Estimated by a model fitted to DFT

Calculations on Sn on Ge's site next to a vacancy of Si in zinc-blende SiGe (space group F-43m) (an ordered alloy) with ML-HSE06 (remark: shallow levels aren't counted) yield an ε(−/2−) − E_v of 0.81 eV.
With ML-estimated HSE06, we obtain for the complex formed by a copper substitutional on hafnium and a titanium substitutional on hafnium (Cu_Hf–Ti_Hf) in ferroelectric orthorhombic HfO2 a binding energy of the complex (energy cost of separating the pair) for Cu_Hf (q = -3) + Ti_Hf (q = -1) → (Cu_Hf-Ti_Hf) (q = -4) of -0.18 eV.
With ML-HSE06, we obtain for the complex formed by a lithium substitutional on zinc and a scandium substitutional on zinc (Li_Zn–Sc_Zn) in monoclinic GaInO4Zn (space group P2/m, monoclinic) (ordered arrangement of the alloy atoms) (remark: shallow levels aren't counted) an ε(+/0) − E_v of 0.23 eV.
With estimated HSE06, we obtain for the complex formed by a carbon substitutional on oxygen and beryllium in an interstitial position (C_O–Be_i) in α-quartz O2Si (space group P3_221, trigonal) a binding energy of the complex (energy cost of separating the pair) for C_O (q = 0) + Be_i (q = +2) → (C_O-Be_i) (q = +2) of 0.74 eV.